Estimates for ideal, clean interfaces

SiC (110) [F-43m]/RbLuS2 (10-14) interface by surrogate r²SCAN+rVV10 → interface separation energy 1.29 J/m²
WSi2 (101)/Ba2ZnN2 (101) interface by surrogate r²SCAN+rVV10 (remark: this method failed a lab check: work of separation) → interface separation energy 0.82 J/m²
ScPO4 (110)/GdTaO4 (010) interface by surrogate r²SCAN+rVV10 → interface separation energy 1.08 J/m²
LiGa (111)/MgTiO3 (0001) interface by surrogate r²SCAN+rVV10 (remark: this method failed a lab check: work of separation) → interface separation energy 1.4 J/m²
cubic GeTe (100)/PbBrF (001) interface by surrogate r²SCAN+rVV10 → interface separation energy 0.41 J/m²
Li2Te (111)/GeSe (100) interface by surrogate r²SCAN+rVV10 → interface separation energy 0.38 J/m²
tetragonal YSi2 (001)/LaScO3 (001) interface by surrogate r²SCAN+rVV10 (remark: this method failed a lab check: work of separation) → interface separation energy 1.29 J/m²
Co2FeAl (110)/perovskite CaSnO3 (001) interface by surrogate r²SCAN+rVV10 (remark: this method failed a lab check: work of separation) → interface separation energy 2.19 J/m²
Pm-3m LaPb3(111) on Fd-3m LiGa(111) by surrogate r²SCAN+rVV10 → interface separation energy 0.89 J/m²
TaSi2 (10-10)/HfTe3 (001) interface by surrogate r²SCAN+rVV10 → interface separation energy 1.49 J/m²
1T'-MoTe2 (001)/Mo2C (010) interface by surrogate r²SCAN+rVV10 → interface separation energy 1.58 J/m²
NiGe (101)/MgAu (111) interface by surrogate r²SCAN+rVV10 → interface separation energy 2.09 J/m²
ZnWO4 (110)/RbAgO (110) interface by surrogate r²SCAN+rVV10 → interface separation energy 0.8 J/m²
LuRh2 (110)/Ti2O (0001) interface by surrogate r²SCAN+rVV10 → interface separation energy 5.29 J/m²
Th (100)/MgTe2 (100) interface by surrogate r²SCAN+rVV10 (remark: this method failed a lab check: work of separation) → interface separation energy 2.2 J/m²
OsSb2 (010)/BaSiF6 (11-20) interface by surrogate r²SCAN+rVV10 → interface separation energy 0.26 J/m²